{"compound": "Ti3Al(0001) grown on TiAl(110)", "method": "ML-r²SCAN+rVV10", "remark": "this method failed a lab check", "work of separation per unit area [J/m^2]": 3.78}
{"compound": "KTaO3/BaSn0.25Zr0.75O3 heterojunction, pseudomorphic on KNbO3(001)", "method": "an ML model of a dielectric-dependent hybrid+SOC", "remark": "this method failed a lab check", "CBO (BaZr0.75Sn0.25O3 − KTaO3) [eV]": 1.91}
{"compound": "amorphous La0.6Ta0.4O1.9 on top of SiGe", "method": "ML-r²SCAN with hybrid band edges", "remark": "a learned potential made the glass; this method failed a lab check", "conduction-band offset ΔEc (La0.6Ta0.4O1.9 minus SiGe) [eV]": 2.07}
{"compound": "Co3RhNb4", "space_group": "Pmmm, No. 47", "method": "ML-r²SCAN", "predicted Eg [eV]": 0.00}
{"compound": "WAl9La3Ba3O24", "space_group": "Cmm2, No. 35", "method": "ML-r²SCAN", "ion-clamped dielectric constant": 3.22}
{"compound": "(112)-oriented Ir3Ti surface", "space_group": "I4/mmm, No. 139", "method": "an ML model of the study of adsorption in HSE06+D4 (starting from r²SCAN's structures)", "adsorption energy of fluorine from HSE06 with the D4 dispersion correction [eV]": -0.98}
{"compound": "amorphous Sb91Y9 oxide", "method": "ML-r²SCAN", "remark": "a learned potential made the glass", "predicted gap with tail states [eV]": 2.45}
{"compound": "Au2Ni15Zn18Ta", "space_group": "Immm, No. 71", "method": "ML-r²SCAN", "plasma energy [eV]": 3.68}